Machine-learning estimates for materials that may not exist (not calculations)

According to ML-HSE06, AgLaAlMoO<sub>6</sub> (P4/nmm) has an estimated band gap of 1.45 eV.
At the ML-HSE06 level, MgNi<sub>7</sub>Ti<sub>32</sub>O<sub>32</sub> (C2) shows an estimated band gap of 0.13 eV.
At the ML-DD-RSH-CAM with spin-orbit coupling level, Bi<sub>2</sub>HgS<sub>4</sub> (Fd-3m) shows an estimated band gap of 0.84 eV.
At the ML-HSE06 level, Hf3Zr2Mn3C8 (P63/mmc) shows an estimated band gap of 0.00 eV.